1L-GaS contacted by cobalt(10-10) by ML-r2SCAN+rVV10 => unrelaxed separation energy per unit area 0.86 J/m²
monolayer BiOI on MoSi2(110) by ML-r2SCAN+rVV10 => unrelaxed separation energy per unit area 0.59 J/m²
1L-GeSe contacted by platinum(110) by ML-r2SCAN+rVV10 => unrelaxed separation energy per unit area 3.64 J/m²
1L-Sb2Te3 contacted by magnesium(10-10) by ML-r2SCAN+rVV10 => unrelaxed separation energy per unit area 0.82 J/m²